| Crystal | Symmetry | Case | Functional | Result |
|---|---|---|---|---|
| LaNi2P2 | I4/mmm | (103) surface | ML-RPBE | N adsorption energy (RPBE) -0.1 eV |
| (010) monoclinic CeWO4Br surface | Pc, #7 | - | an ML model of the study of adsorption in HSE06+D4 (starting from r2SCAN's structures) | E_ads of NH3 (HSE06+D4) -1.2 eV |
| Sc4TaB4C4 | I4/mmm | (103) surface | ML-RPBE | E_ads of OH (RPBE) -1.9 eV |
| (210) cubic BaPtZn surface | P2_13, #198 | - | ML-DFT (r2SCAN) | F adsorption energy (r2SCAN) -2.4 eV |
| (01-11) trigonal Rh2Ga3 surface | P-3m1, #164 | - | ML-RPBE | E_ads of CO (RPBE) -1.2 eV |
| (20-1) monoclinic Y3CoGe2PbAu2 surface | Cm, #8 | - | ML-RPBE | O adsorption energy (RPBE) -1.3 eV |
| (0001) trigonal BaYAu2Sb2 surface | P-3m1, #164 | - | ML-RPBE | N adsorption energy (RPBE) 0.8 eV |
| Fe2VS4 | P-1 | (001) surface | ML-RPBE | H adsorption energy (RPBE) 0.2 eV |
| (110) tetragonal Y2Pd4Ga3Ge surface | P-4m2, #115 | - | ML-DFT (r2SCAN) | H adsorption energy (r2SCAN) -0.5 eV |
| (001) orthorhombic Co2NiTi surface | Pmma, #51 | - | ML-DFT (r2SCAN) | H adsorption energy (r2SCAN) -0.8 eV |
| (001) tetragonal Ba5Cu2In surface | I4/mcm, #140 | - | ML-DFT (r2SCAN) | H adsorption energy (r2SCAN) -0.6 eV |
| (101) tetragonal O4Nb3Pd9 surface | P4/mmm, #123 | - | ML-DFT (r2SCAN) | Cl adsorption energy (r2SCAN) -2.0 eV |